This document contains no calculations or measurements, only machine-learned estimates of what each named method would give. Some random noise has been added.

If you need the pair binding strength (energy by which the neutral pair lies below its separate neutral constituents) for Ge (Fd-3m) with the Zn_i defect sitting right next to the Nb_i defect, ML-HSE06 gives 1.61 eV.
For the nearest-neighbour configuration of the Sn_Ge substitutional defect and the Au_i defect in germanium (remark: all defects neutral), the pairwise binding energy at the ML-HSE06 level of theory is about 0.0 eV.
If ML-HSE06 is used for an interstitial Ag atom directly beside the Al_Ge substitutional defect in germanium, the resulting neutral-pair binding energy is about 1.09 eV.
For a substitutional B atom and B occupying one Ge site in adjacent positions in the Ge lattice, the neutral-pair binding energy (positive when the pair is more stable than its separate neutral parts) at the ML-HSE06 level of theory is -0.4 eV.
Our ML-HSE06 estimate of the complex binding energy (sum of the two neutral formation energies minus that of the neutral pair) for Pd at a site normally held by Ge next to Se substituting for Ge in SiGe, ordered as zinc blende (the real alloy is random) is about 1.5 eV.
The ML-HSE06 defect-pair binding energy for the P_Ge substitutional defect paired with vanadium occupying one Ge site at nearest-neighbour distance in germanium (remark: all defects neutral) is about 1.4 eV.
The ML-HSE06 binding energy (cost of moving the two defects far apart, all species neutral) for one Zn atom in an interstitial position directly beside one Cr atom in an interstitial position in Ge (Fd-3m) is 1.19 eV.
